ML estimates for real and hypothetical materials:

Pb(100)/1L MoSSe (S side down) contact by ML-r2SCAN+rVV10 → unrelaxed work of separation W$_{sep}$ 0.42 J/m^2
Ta(111)/1L WSSe (S side down) contact by ML-r2SCAN+rVV10 → unrelaxed work of separation W$_{sep}$ 2.24 J/m^2